Machine-learning estimates, not calculations

Task: estimate the estimated r²SCAN result for Mo migration by the interstitial mechanism in InP (F-43m) (zinc-blende, charge +2).
Answer: migration barrier 1.16 eV

Task: estimate the ML-estimated HSE06 result for the sodium–calcium complex (Na_{Zn}–Ca_{Zn}) in ZnO (remark: shallow levels aren't counted).
Answer: transition level ε(0/-1) measured from the VBM 0.15 eV

Q: What does ML-predicted r²SCAN give for germanium interstitial migration in cubic In2O3 (Ia-3) (bixbyite, neutral charge state)?
A: The migration barrier is 1.18 eV.

Task: estimate the ML-predicted HSE06 result for the silicon–lutetium complex (Si_{Ti}–Lu_{Ti}) in anatase TiO2.
Answer: binding energy (isolated defects minus complex) for neutral pair from neutral constituents 0.3 eV

Q: What does ML-predicted HSE06 give for Fe on Al's site next to Te on O's site in α-Al2O3 (R-3c)?
A: The binding energy (isolated defects minus complex) for (Fe_{Al}-Te_{O}) (q = +1) formed from Fe_{Al} (q = 0) + Te_{O} (q = +1) is 1.27 eV.

Q: What does ML-HSE06 give for bromine interstitial migration in ZnSe (1+ charge state)?
A: The migration barrier is 0.65 eV.

Task: estimate the ML-estimated HSE06 result for the selenium–phosphorus complex (Se_{N}–P_{N}) in GaN (remark: shallow levels aren't counted).
Answer: transition level ε(+2/+1) measured from the VBM 0.03 eV

Task: estimate the ML-estimated HSE06 result for Mn on Al's site next to interstitial K in wurtzite AlN (P63mc) (remark: shallow levels aren't counted).
Answer: transition level ε(+2/+1) measured from the VBM 0.73 eV